Estimates, from a fitted model

Table. ML-estimated band gap [eV].
Sr2Bi2S3O2, 1.75
Cd0.02In0.97Te0.03As0.98, 0.53
P₂Te₃ (R3̄m, #166), 0.78
Mn₃Se₃ClO₈, 3.98
Ba₃V₂Te₄O₁₆, 3.05
EuSi0.75HgGe0.25Se4, 2.09
PbMo₀.₄W₀.₆O₄, 3.63
Al₅RbSe₈, 3.21
AgGeNO (Cmcm, #63), 2.36
ZnSc₂S₂.₉Se₁.₁, 1.86
AlO6SbSr2, 4.39
Zr₀.₆₄₈Gd₀.₁₆₂Se₂ (P3̄m1, #164), 0.78
Al0.1Ga0.9N, 3.55
LuInO3, 3.65
GaSeI₇, 1.65
LiClO3, 8.09
In₁.₄Ga₀.₆HgSe₄, 1.62
ScAg₀.₉Li₀.₁Se₂, 1.33
La₄OSe₃Cl₃, 3.14
Sr₃Se₄, 1.89
Sr₆Si₅Ni₃Se₃O₂₈, 4.04
Al₂KSe₃, 3.08
K₀.₅Hg₁.₇₅S₀.₀₄GeSe₃.₉₆, 1.72
BaHo₂Co₀.₇Ni₀.₃O₅, 2.36
Mg0.62Zn0.38O (P63mc), 4.92
MgNa4MoGeS6, 2.17
Cs₂GeS₃, 3.29
Cs₀.₉₂K₀.₀₈InSe₂, 2.67
SnSe₀.₉₈S₀.₀₂, 0.88
As₀.₅₁P₀.₄₉, 0.22
Cu2CdGe0.62Sn0.38Se4, 1.10
Ag₀.₇₅Tl₀.₂₅Cu₂SbS₄, 1.03